{"formula": "MoIr2Si", "sg": "I4/m", "xc": "ML-r2SCAN", "remark": "without LO-TO splitting", "ω_max(Γ) [cm^-1]": 369}
{"formula": "Td-WTe2/1L-GaSe contact", "xc": "ML-r2SCAN+rVV10", "unrelaxed interfacial cleavage energy [J/m2]": 0.23}